# Approximate values from a learned model for possibly hypothetical materials (not calculations)

CdS(110) (F-43m) on a RbSmO2(10-11) (R-3m) substrate | ML-r2SCAN+rVV10 with HSE06 band edges (remark: 4f levels left out) | valence offset (film less substrate): 0.28 eV